ML-r²SCAN predicts that a single vanadium impurity atom in germanium (Ge) (I41/amd) has a dissolution energy from the elemental solute of 0.51 eV.
ML-r2SCAN+rVV10 predicts that the (20-1) surface of NiSb2Se6 (C2/m) has a specific surface energy of 0.19 J/m2.
ML-r²SCAN predicts that HfMg2TiGa4B6 (P3m1) has a compression modulus of 120 GPa.
ML-PBEsol with spin–orbit coupling gives NiPdPt2 (R-3m) a bulk resistivity at room temperature of 6.5 micro-ohm cm.
ML-r²SCAN gives a single niobium impurity atom in fcc palladium a dissolution energy from the elemental solute of -2.61 eV.
ML-r²SCAN predicts that the (010) surface of SrY8 (Fmmm) has a work function of 3.01 eV.
ML-r²SCAN gives YZn11Ga (C2/m) a direction-averaged coefficient of linear thermal expansion (CLTE) at room temperature of 19.2 ×10⁻⁶ K⁻¹.
ML-r²SCAN gives La9Ti6Be6Sn14C5 (F-43m) a shear modulus of 56 GPa.
ML-r2SCAN+rVV10 gives ordered Hg0.25Cd0.75Se2 (R-3) a compression modulus of 60 GPa.
ML-r2SCAN+rVV10 gives P6/mmm AlB2(0001) on Fm-3m LiCl(100), fit 2 (remark: this method failed a lab check) an interface separation energy of 0.26 J/m2.
ML-r2SCAN+rVV10 gives monolayer MoSi2N4 on Ca2N a work per unit area to rigidly separate the interface of 0.88 J/m2.
ML-r²SCAN predicts that the (10-12) surface of CsKCd2Sb2 (P-3m1) (from the bulk band edges) has an ionisation energy of 3.60 eV.
ML-r2SCAN+rVV10 predicts that a neutral As vacancy in AgAsO(SeO3)2 (Cmcm) (As-rich limit) has a formation energy E_f of 6.15 eV.
ML-r²SCAN predicts that amorphous silicon tantalum aluminum oxide (Ta/(Si+Ta+Al) = 0.26, Al/(Si+Ta+Al) = 0.15) (remark: a learned potential made the glass) has an energy of formation (E_form) of -2.94 eV/atom.
ML-r2SCAN+rVV10 gives OsO2(101) with a W(110) overlayer (remark: this method failed a lab check) a work of interfacial separation per unit area of 4.24 J/m2.
ML-HSEsol predicts that ZnAlPS (R3m) has a static k value of 8.9.